Ir3Ni2Os4 (space group I4_1/amd) was studied in ML-r²SCAN, quasi-harmonic to first order, where its mean linear thermal expansion at 300 K by r2SCAN equals 7 10⁻⁶/K.
CuHfLuZn3 (space group R3m) was studied in ML-r2SCAN meta-GGA, where its bulk modulus equals 108 GPa.
BrPd2Pu (space group Cmcm) was studied in ML-HSE06 hybrid DFT, where its predicted band gap equals 0.0 eV.
The (-111) surface plane of CsF6KNb (space group P-1) was studied in ML-r2SCAN meta-GGA, where its surface energy equals 0.2 J/m2.
Within ML-r2SCAN meta-GGA, F6Ga2Mn (space group C2/c) is found to have a bulk modulus of 28 GPa.
Within ML-r²SCAN+rVV10 with HSE06 band edges, a film of Ru (0001) [P6_3/mmc] on SrZn2As2 (0001) [P-3m1] (remark: this method failed a lab check) is found to have an electron barrier of 0.3 eV.
Within ML-HSE06 on a learned potential's paths, V_O migration in HfO8Zr3 (space group P-1) (ion charge: -2, path: the easiest) is found to have a migration barrier of 0.8 eV.
Within ML-r²SCAN+rVV10, amorphous Te79Bi21 oxide (remark: a learned potential made the glass) is found to have a formation energy of -1.2 eV/atom.